hexagonal Ti5Si3(10-10)/rhombohedral CuAlO2(01-12) by ML-r2SCAN+rVV10 with HSE06 band edges (remark: this method failed a lab check) → barrier height ΦBn 1.29 eV
cubic ScB12(100)/trigonal BaMg2P2(0001) by ML-r2SCAN+rVV10 with HSE06 band edges (remark: this method failed a lab check) → barrier height ΦBn 0.20 eV
hexagonal Mg(0001)/cubic Li3Sb(111) by ML-r2SCAN+rVV10 with HSE06 band edges (remark: this method failed a lab check) → barrier height ΦBn 0.69 eV
B2 HoMg(100)/hexagonal LaBr3(11-20) by ML-r2SCAN+rVV10 with HSE06 band edges (remark: this method failed a lab check; 4f levels left out) → barrier height ΦBn 0.70 eV
L12 HfIr3(111)/rhombohedral Bi2Te3(0001) by ML-r2SCAN+rVV10 with HSE06 band edges (remark: this method failed a lab check) → barrier height ΦBn -0.67 eV
trigonal Sc2C(0001)/β-BaO2H2(001) by ML-r2SCAN+rVV10 with HSE06 band edges (remark: this method failed a lab check) → barrier height ΦBn 1.08 eV
hexagonal TaB2(10-11)/hexagonal AgCoO2(10-10) by ML-r2SCAN+rVV10 with HSE06 band edges (remark: this method failed a lab check) → barrier height ΦBn 1.15 eV
cubic RuAl(110)/cubic BaZrO3(110) by ML-r2SCAN+rVV10 with HSE06 band edges (remark: this method failed a lab check) → barrier height ΦBn 1.01 eV
orthorhombic V2B3(010)/tetragonal Sr4As2O(001) by ML-r2SCAN+rVV10 with HSE06 band edges (remark: this method failed a lab check) → barrier height ΦBn 0.00 eV
tetragonal Hf3Si2(110)/cubic Y2Ti2O7(110) by ML-r2SCAN+rVV10 with HSE06 band edges (remark: this method failed a lab check) → barrier height ΦBn 0.48 eV
Pnma NiGe(001) on Fm-3m SrO(100) by ML-r2SCAN+rVV10 with HSE06 band edges (remark: this method failed a lab check) → barrier height ΦBn 1.60 eV
Fd-3m YNi2(100) on Cmcm BaPdS2(110) by ML-r2SCAN+rVV10 with HSE06 band edges (remark: this method failed a lab check) → barrier height ΦBn -0.05 eV